Estimates, from a fitted model

Columns: ML-estimated formation enthalpy [eV/atom]; ML-estimated volume per atom [Å³ per atom]; ML-estimated bulk modulus [GPa]
AgRbS is -0.79 27.3 26
Tb2Se4O11 is -1.9 14.63 41
Sr3GeI2 is -1.4 38.0 25
FeGd3Rb2K2F15 is -3.6 15.87 50
FeSb is -0.08 17.70 80
AsSr2 [Imm2] is -1.0 32.5 39
MgLi2 is -0.04 21.6 18
ScCl is -1.7 22.9 38
Hf2O is -1.9 15.24 190
InH3 is 0.33 14.14 16
NI3 is 0.35 36.8 8
Bi2Ce2SeS6 is -1.3 25.2 57
AlScCaGeO6 is -3.2 11.33 140
ErH6 is -0.27 8.20 48
BiS0.77Se0.23I [Pnma, orthorhombic] is -0.39 30.4 24
Ta2FeRh is -0.30 15.11 250
As2F6 is -2.2 16.48 9
AsCO3 is -1.3 14.16 17
Ca2Cs6O5 is -1.8 26.2 28
MgSe2O5 is -1.5 13.51 52
TaNi2Sn is -0.30 14.46 170
Ni2N2 is 0.13 8.90 200
Tl3KF10 is -2.0 14.80 48
LiSbOF2 is -2.4 13.70 37